Surrogate-model predictions

ε-Cu$_{15}$Si$_{4}$(110)/cubic ZnSe(110) interface; ML-estimated r2SCAN+rVV10 (remark: this method failed a lab check: work of separation); work of separation 1.1 J/m²
Pbcn V2C(110) on Fm-3m Cs2PtCl6(100); ML-estimated r2SCAN+rVV10 (remark: this method failed a lab check: work of separation); work of separation 0.7 J/m²
cubic RuAl(110)/α-GaF$_{3}$(01$\bar{1}$2) interface; ML-estimated r2SCAN+rVV10 (remark: this method failed a lab check: work of separation); work of separation 0.7 J/m²
rhombohedral MoB$_{2}$(10$\bar{1}$4)/rhombohedral RbLaSe$_{2}$(0001) interface; ML-estimated r2SCAN+rVV10 (remark: this method failed a lab check: work of separation); work of separation 0.5 J/m²
Sb(0001)/Pt-terminated PtCoO$_{2}$(0001) (delafossite type) interface; ML-estimated r2SCAN+rVV10 (remark: this method has passed no lab check, and failed one on pairs that react); work of separation 2.9 J/m²
L12 Ni$_{3}$Si(110)/cubic ZrN(100) interface; ML-estimated r2SCAN+rVV10; work of separation 3.3 J/m²
cubic TiRu(111)/TaN(11$\bar{2}$0) (P$\bar{6}$m2) interface; ML-estimated r2SCAN+rVV10; work of separation 4 J/m²
Fd-3m MgCu2(100) on Ibam Na3AgO2(001); ML-estimated r2SCAN+rVV10 (remark: this method failed a lab check: work of separation); work of separation 1.2 J/m²
tetragonal Rb$_{2}$CaH$_{4}$(001)/orthorhombic Si$_{2}$CN$_{4}$(100) interface; ML-estimated r2SCAN+rVV10; work of separation 1 J/m²
tetragonal Sr$_{3}$Ti$_{2}$O$_{7}$(001)/trigonal Sm$_{2}$O$_{2}$S(01$\bar{1}$1) interface; ML-estimated r2SCAN+rVV10; work of separation 1 J/m²
cubic InP(100)/orthorhombic LaYO$_{3}$(100) interface; ML-estimated r2SCAN+rVV10; work of separation 1 J/m²
orthorhombic TiGe$_{2}$(111)/hexagonal Be(10$\bar{1}$1) interface; ML-estimated r2SCAN+rVV10; work of separation 2.1 J/m²